Estimated by a model fitted to DFT

Crystal	Method	Remark	Result
film of hexagonal PdTe (10-10) on trigonal ZrSe2 (0001)	ML-estimated r²SCAN+rVV10	this method failed a lab check: work of separation	work of interfacial separation 0.28 J/m^2
film of orthorhombic YSi (001) on tetragonal K2MgH4 (001)	ML-estimated r²SCAN+rVV10	this method failed a lab check: work of separation	work of interfacial separation 0.6 J/m^2
P213 RuSi(100) on I-43d Bi4Ge3O12(100)	ML-estimated r²SCAN+rVV10	-	work of interfacial separation 1.61 J/m^2
film of hexagonal GaS (0001) on orthorhombic Ag3PS4 (100)	ML-estimated r²SCAN+rVV10	-	work of interfacial separation 0.28 J/m^2
Ca (111)/wurtzite-type AlN (10−10) stack	ML-estimated r²SCAN+rVV10	this method failed its lab check	work of separation (WoS) 1.76 J/m^2
film of cubic Yb (111) on tetragonal Hf3Ge2 (110)	ML-estimated r²SCAN+rVV10	-	work of interfacial separation 2.71 J/m^2
film of L12 HfIr3 (111) on fcc Ag (111)	ML-estimated r²SCAN+rVV10	-	work of interfacial separation 3.36 J/m^2
Cr (110)/fluorite-type CoSi2 (110) stack	ML-estimated r²SCAN+rVV10	this method has passed no lab check, and failed one on pairs that react	work of separation (WoS) 4.07 J/m^2
film of hexagonal PtSb (10-10) on lorándite TlAsS2 (001)	ML-estimated r²SCAN+rVV10	this method failed a lab check: work of separation	work of interfacial separation 0.41 J/m^2
film of CsCl-type NdHg (100) on tetragonal Pd4Se (001)	ML-estimated r²SCAN+rVV10	-	work of interfacial separation 4.1 J/m^2
C2/m Ga2O3(100) on P-62m CaP(10-10)	ML-estimated r²SCAN+rVV10	-	work of interfacial separation 1.11 J/m^2
film of fcc Ac (111) on L21 Co2FeAl (110)	ML-estimated r²SCAN+rVV10	-	work of interfacial separation 2.75 J/m^2